Machine-learning estimates, not calculations

## TiSi2(010) (Fddd)/cubic SrF2(110) junction
ML-r2SCAN+rVV10 results
remark: this method failed a lab check: work of separation
separation work: 0.62 J m⁻²

## 3C-Ag(100)/tetragonal Ta2B(001) junction
ML-r2SCAN+rVV10 results
separation work: 3.31 J m⁻²

## face-centered cubic Rh(100)/triclinic HfZrO4(101) [baddeleyite (-101)] junction
ML-r2SCAN+rVV10 results
remark: this method failed a lab check: work of separation
separation work: 1.62 J m⁻²

## I4/mmm TiGa3(001) on Cmc21 Bi2SiO5(110)
ML-r2SCAN+rVV10 results
remark: this method failed a lab check: work of separation
separation work: 1.88 J m⁻²